{"compound": "Ta6Mn5Ga2N11", "space_group": "P31m", "system": "(0001) surface", "method": "ML-RPBE", "adsorption energy of OH by RPBE [eV]": -0.6}
{"compound": "Pt3Ag2Pd4", "space_group": "P-3m1", "system": "(0001) surface", "method": "ML-DFT-r2SCAN", "adsorption energy of OH by r2SCAN [eV]": 0.6}
{"compound": "SrCo12B6", "space_group": "R-3m", "system": "(01-18) surface", "method": "ML-DFT-r2SCAN", "adsorption energy of OH by r2SCAN [eV]": -1.5}
{"compound": "rhombohedral Cu₃Li₂Zn (011̄2)", "space_group": "R3̄m, no. 166", "method": "an ML model of the study of adsorption in HSE06+D4 (starting from r2SCAN's structures)", "adsorption energy of Cl by HSE06+D4 [eV]": -2.2}
{"compound": "Th2Ta2C3", "space_group": "C2/m", "system": "(110) surface", "method": "ML-RPBE", "adsorption energy of H by RPBE [eV]": -1.0}
{"compound": "monoclinic Se₁₉Sn₁₀ (001)", "space_group": "C2, no. 5", "method": "ML-RPBE", "adsorption energy of H by RPBE [eV]": 0.1}
{"compound": "ZrGe2", "space_group": "P6222", "system": "(11-21) surface", "method": "ML-RPBE", "adsorption energy of H by RPBE [eV]": -0.1}
{"compound": "Sr2Ca2MnAl12", "space_group": "P-4m2", "system": "(001) surface", "method": "ML-RPBE", "adsorption energy of N by RPBE [eV]": -0.9}
{"compound": "monoclinic strontium orthotitanate (100)", "space_group": "P2₁/c, no. 14", "method": "ML-RPBE", "adsorption energy of CO by RPBE [eV]": -0.3}
{"compound": "orthorhombic CuMnPtS₄ (001)", "space_group": "Imma, no. 74", "method": "ML-RPBE", "adsorption energy of H by RPBE [eV]": -0.2}
{"compound": "trigonal Bi₆Pd₅ReSb₆ (101̄1)", "space_group": "P3̄, no. 147", "method": "ML-RPBE", "adsorption energy of HCOO by RPBE [eV]": -0.8}
{"compound": "TiNb2C2", "space_group": "Immm", "system": "(011) surface", "method": "ML-DFT-r2SCAN", "adsorption energy of NH3 by r2SCAN [eV]": -1.5}
{"compound": "orthorhombic Ni₃Si₂ (100)", "space_group": "Cmcm, no. 63", "method": "ML-RPBE", "adsorption energy of H by RPBE [eV]": -0.4}
{"compound": "LaCu", "space_group": "Pm-3m", "system": "(110) surface", "method": "an ML model of the study of adsorption in HSE06 (starting from r2SCAN's structures)", "adsorption energy of N by HSE06 [eV]": -1.6}
{"compound": "cubic Ag₃Ge₄Ru₄ (110)", "space_group": "I4̄3m, no. 217", "method": "an ML model of the study of adsorption in HSE06+D4 (starting from r2SCAN's structures)", "adsorption energy of H by HSE06+D4 [eV]": -0.7}
{"compound": "cubic IrRu₇ (111)", "space_group": "Fm3̄m, no. 225", "method": "ML-RPBE", "adsorption energy of OOH by RPBE [eV]": 3.2}
{"compound": "orthorhombic GeLa₃Sn (113)", "space_group": "Fmmm, no. 69", "method": "ML-RPBE", "adsorption energy of CH3 by RPBE [eV]": 0.2}
{"compound": "rhombohedral IrRuSi₂Zr₂ (0001)", "space_group": "R3̄m, no. 166", "method": "an ML model of the study of adsorption in HSE06+D4 (starting from r2SCAN's structures)", "adsorption energy of F by HSE06+D4 [eV]": -2.2}
{"compound": "orthorhombic CdCrO₁₂Ti₄ (010)", "space_group": "Cmmm, no. 65", "method": "ML-RPBE", "adsorption energy of H by RPBE [eV]": -1.3}
{"compound": "orthorhombic AlErIr (101)", "space_group": "Imma, no. 74", "method": "ML-DFT-r2SCAN", "adsorption energy of N by r2SCAN [eV]": -1.4}
{"compound": "rhombohedral RuTa₄ (0001)", "space_group": "R3̄m, no. 166", "method": "ML-DFT-r2SCAN", "adsorption energy of F by r2SCAN [eV]": -2.2}
{"compound": "Gd2YH3O3", "space_group": "Imm2", "system": "(010) surface", "method": "an ML model of the study of adsorption in HSE06+D4 (starting from r2SCAN's structures)", "adsorption energy of NH3 by HSE06+D4 [eV]": -1.1}
{"compound": "orthorhombic Bi₃O₆Sc (010)", "space_group": "Cmc2₁, no. 36", "method": "ML-RPBE", "adsorption energy of N by RPBE [eV]": 2.4}
{"compound": "NiSO3", "space_group": "Pnma", "system": "(001) surface", "method": "ML-RPBE", "adsorption energy of H by RPBE [eV]": 0.8}
{"compound": "orthorhombic GaPdSc (021)", "space_group": "Cmcm, no. 63", "method": "an ML model of the study of adsorption in HSE06 (starting from r2SCAN's structures)", "adsorption energy of CO by HSE06 [eV]": -1.4}
{"compound": "monoclinic Au₅Ge₂Sr₄ (001)", "space_group": "P2/m, no. 10", "method": "ML-DFT-r2SCAN", "adsorption energy of OH by r2SCAN [eV]": -1.6}
{"compound": "triclinic AuMg₆ (100)", "space_group": "P1̄, no. 2", "method": "ML-RPBE", "adsorption energy of Cl by RPBE [eV]": -1.9}
{"compound": "orthorhombic BiO₃Y (100)", "space_group": "Pnma, no. 62", "method": "ML-RPBE", "adsorption energy of H by RPBE [eV]": 0.3}
{"compound": "KNaAmNbO5", "space_group": "P4/nmm", "system": "(111) surface", "method": "an ML model of the study of adsorption in HSE06+D4 (starting from r2SCAN's structures)", "adsorption energy of S by HSE06+D4 [eV]": -0.4}
{"compound": "trigonal InN₂TiW (112̄0)", "space_group": "P3m1, no. 156", "method": "ML-RPBE", "adsorption energy of HCOO by RPBE [eV]": -2.3}
{"compound": "rhombohedral AlB₂Li₂ (101̄4)", "space_group": "R3̄m, no. 166", "method": "ML-DFT-r2SCAN", "adsorption energy of NH3 by r2SCAN [eV]": -0.9}
{"compound": "Ca4CoO6", "space_group": "R-3c", "system": "(10-14) surface", "method": "an ML model of the study of adsorption in HSE06 (starting from r2SCAN's structures)", "adsorption energy of H by HSE06 [eV]": -2.4}